Estimates for ideal, clean interfaces

{"formula": "Cu3Au-type HfIr3 (111) on hexagonal Zr (0001)", "xc": "surrogate r²SCAN+rVV10", "work of separation [J/m²]": 5.31}
{"formula": "trigonal Ta2C (0001) on tetragonal TiGa3 (001)", "xc": "surrogate r²SCAN+rVV10", "work of separation [J/m²]": 4.62}
{"formula": "tetragonal NbAs (101) on trigonal Sc2C (10-10)", "xc": "surrogate r²SCAN+rVV10", "work of separation [J/m²]": 2.57}
{"formula": "orthorhombic Cr3C2 (001) on tetragonal FeGa3 (001)", "xc": "surrogate r²SCAN+rVV10", "remark": "this method failed a lab check: work of separation", "work of separation [J/m²]": 3.4}
{"formula": "anti-K2NiF4-type Ca4P2O (001) on trigonal BeF2 (10-11)", "xc": "surrogate r²SCAN+rVV10", "work of separation [J/m²]": 0.89}
{"formula": "MgCu2-type YNi2 (110) on hexagonal MgTe (11-20)", "xc": "surrogate r²SCAN+rVV10", "remark": "this method failed a lab check: work of separation", "work of separation [J/m²]": 1.45}
{"formula": "trigonal La2O3 (01-11) on chalcopyrite CaGeN2 (110)", "xc": "surrogate r²SCAN+rVV10", "work of separation [J/m²]": 1.38}
{"formula": "B1 ErAs (100) on cubic Ir (100)", "xc": "surrogate r²SCAN+rVV10", "work of separation [J/m²]": 3.26}
{"formula": "Zr (0001)/Mo-terminated SrMoO3 (001) stack", "xc": "surrogate r²SCAN+rVV10", "remark": "this method has passed no lab check, and failed one on pairs that react", "work of separation [J/m²]": 3.74}
{"formula": "cubic HoTe (100) on rhombohedral Bi3Se4 (0001)", "xc": "surrogate r²SCAN+rVV10", "work of separation [J/m²]": 0.7}
{"formula": "A15 Nb3Au (110) on MgCu2-type HfMo2 (100)", "xc": "surrogate r²SCAN+rVV10", "work of separation [J/m²]": 5.01}
{"formula": "cubic Nb3Pt (111) on β-Co (100)", "xc": "surrogate r²SCAN+rVV10", "work of separation [J/m²]": 4.07}
{"formula": "cubic BaNbO3 (100) on rhombohedral KYS2 (0001)", "xc": "surrogate r²SCAN+rVV10", "remark": "this method failed a lab check: work of separation", "work of separation [J/m²]": 0.49}
{"formula": "body-centered tetragonal Pa (110) on B3 AlSb (111)A", "xc": "surrogate r²SCAN+rVV10", "remark": "this method failed a lab check: work of separation", "work of separation [J/m²]": 2.24}
{"formula": "Ta(110) on Nb2C(01−11) (anti-CdI2 structure)", "xc": "surrogate r²SCAN+rVV10", "remark": "this method has passed no lab check, and failed one on pairs that react", "work of separation [J/m²]": 4.43}
{"formula": "Fd-3m Bi2Ru2O7(100) on R-3m BaGeF6(10-10)", "xc": "surrogate r²SCAN+rVV10", "remark": "this method failed a lab check: work of separation", "work of separation [J/m²]": 0.45}